Values estimated by a neural network for known or invented materials (not first-principles results).

We ran ML-r2SCAN with HSE06 band edges on an aluminum-on-hafnium antisite defect in Al$_4$HfO$_8$ (space group C2/m) (under the most favorable growth conditions for the defect) (remark: further charges may be stable) and found that its defect formation energy E^f for a mid-gap Fermi level is 0.43 eV.
We ran ML-r2SCAN with HSE06 band edges on a vacant copper site in Cu$_3$TaTe$_4$ (space group I$\bar{4}$c2) (under the most favorable growth conditions for the defect) (remark: further charges may be stable) and found that its defect formation energy E^f for a mid-gap Fermi level is 0.10 eV.
When selenium-site iodine in Sr$_5$MgSe$_6$ (space group C2/m) (under the most favorable growth conditions for the defect) is calculated with ML-r2SCAN+rVV10 with HSE06 band edges (remark: further charges may be stable), the defect formation energy E^f for a mid-gap Fermi level is -0.49 eV.
When a vacant strontium site in Sr$_2$CaTeO$_6$ (space group C2/m) (under the most favorable growth conditions for the defect) is calculated with ML-r2SCAN with HSE06 band edges (remark: further charges may be stable), the defect formation energy E^f for a mid-gap Fermi level is 0.78 eV.
We ran ML-r2SCAN with HSE06 band edges on F on O's site in Ga2Al2As2O9 (space group Pbam) (in the growth that favours it most) (remark: further charges may be stable) and found that its defect formation energy E^f for a mid-gap Fermi level is 0.75 eV.
We ran ML-r2SCAN+rVV10 with HSE06 band edges on a native hydrogen interstitial in CsIrZnH$_6$ (space group P312) (under the most favorable growth conditions for the defect) (remark: further charges may be stable) and found that its defect formation energy E^f for a mid-gap Fermi level is 0.95 eV.
When tantalum-site hafnium in Cu$_6$TaNbSe$_8$ (space group F$\bar{4}$3m) (under the most favorable growth conditions for the defect) is calculated with ML-r2SCAN with HSE06 band edges (remark: further charges may be stable), the defect formation energy E^f for a mid-gap Fermi level is 0.15 eV.
We ran ML-r2SCAN+rVV10 with HSE06 band edges on a gallium-on-beryllium antisite defect in BeGa$_4$Sb$_4$Se (space group R3m) (under the most favorable growth conditions for the defect) (remark: further charges may be stable) and found that its defect formation energy E^f for a mid-gap Fermi level is 0.47 eV.
When a vacant selenium site in CaCd$_2$ZnSe$_4$ (space group I$\bar{4}$) (under the most favorable growth conditions for the defect) is calculated with ML-r2SCAN+rVV10 with HSE06 band edges (remark: further charges may be stable), the defect formation energy E^f for a mid-gap Fermi level is 1.53 eV.
When selenium-site gold in BiIn$_2$Se$_4$ (space group P4/nnc) (under the most favorable growth conditions for the defect) is calculated with ML-r2SCAN+rVV10 with HSE06 band edges (remark: further charges may be stable), the defect formation energy E^f for a mid-gap Fermi level is 1.26 eV.
When silicon-site antimony in Fe$_3$Al$_2$Si$_3$ (space group P$\bar{1}$) (under the most favorable growth conditions for the defect) is calculated with ML-r2SCAN with HSE06 band edges (remark: further charges may be stable), the defect formation energy E^f for a mid-gap Fermi level is 2.04 eV.
When calcium-site lanthanum in Ca$_6$ZrS$_8$ (space group Fm$\bar{3}$m) is calculated with an ML model of the study of a defect (r2SCAN+rVV10, against HSE06's band edges, with one trapped carrier's self-interaction removed) (remark: further charges may be stable), the energy of formation of the defect with the Fermi energy at the gap centre, in the growth limit that favours it is -0.56 eV.